Estimates, from a fitted model

Table 1. Selected properties of BaSr5S5.88Se0.12. ML-estimated band gap: 4.04 electron-volts
Table 1. Selected properties of RbI0.9Cl0.1. ML-estimated band gap: 5.91 electron-volts
Table 1. Selected properties of K2NaErI6. ML-estimated band gap: 3.95 electron-volts
Table 1. Selected properties of Bi3MoBW2O13. ML-estimated band gap: 2.39 electron-volts